# Values estimated by a neural network for real and hypothetical materials (not simulated directly)

We ran ML-r2SCAN+rVV10 with HSE06 band edges on bromine replacing oxygen in PdGeO4 (C2/m, no. 12) (remark: further charges may be stable) and found that its trap level Et − Ev (0/1+) is 2.21 eV.

We ran ML-DFT-r2SCAN on Ru2Th3N6 (I4/mmm) and found that its E_f is -1.20 eV/atom.

We ran ML-r2SCAN+rVV10 with HSE06 band edges on 1L HfS2 contacted by Al (111) (remark: this method failed a lab check) and found that its Schottky barrier Φn is 0.28 eV.

We ran ML-DFT-HSE06 on amorphous Si84Ba10La6 oxynitride with 35% N (remark: a learned potential made the glass) and found that its predicted band gap Eg including band-tail states is 4.37 eV.

When Co(0001) on SiO2(110) (rutile structure) is calculated with ML-r2SCAN+rVV10 with HSE06 band edges, the Schottky barrier Φn is 3.74 eV.

We ran ML-DFT-r2SCAN on MnCrFeSi2SbP2 (Pmmn, no. 59) and found that its predicted electronic band gap is 0.00 eV.

We ran ML-r2SCAN with HSE06 band edges on aluminum replacing tin in ordered Hf0.75Ti0.25SnRh (F-43m, no. 216) (remark: further charges may be stable) and found that its acceptor ionization energy (1-/0) is 0.01 eV.

We ran ML-r2SCAN+rVV10 on Ag(001) on CaMoO4(112) (scheelite structure) (remark: this method failed a lab check) and found that its separation work is 0.58 J/m².

When RbLuF4 (P21/c) is calculated with ML-DFT-r2SCAN (remark: without LO-TO splitting), the ω_max(Γ) is 513 cm⁻¹.

When a neutral tellurium monovacancy in BiSc2Te2 (R-3m, no. 166) (tellurium chemical potential at its upper limit) is calculated with ML-r2SCAN+rVV10, the formation enthalpy is 2.60 eV.

We ran ML-r2SCAN with HSE06's shift on melt-quenched amorphous aluminum silicon oxide (Al0.9Si0.1O1.55) (remark: a learned potential made the glass; this method failed a lab check) and found that its predicted Tauc gap is 5.68 eV.

When the SrSn2As2 (0001) (R-3m)/BeS (111)A (F-43m) interface, coincidence cell 3 is calculated with ML-r2SCAN+rVV10 with HSE06 band edges (remark: this method failed a lab check), the Schottky barrier Φn is 1.86 eV.